Q: What does ML-r2SCAN+rVV10 give for amorphous Sb6Se84Nb10 (remark: a learned potential made the glass)?
A: The energy of formation is -0.12 eV per atom.

Task: estimate the ML-DFT-r2SCAN result for the (Al_Ga + Ga_Al) defect complex in Ti2GaAl in P4/mmm, tetragonal (charge: 0).
Answer: energy cost of swapping two nearby atoms 0.09 eV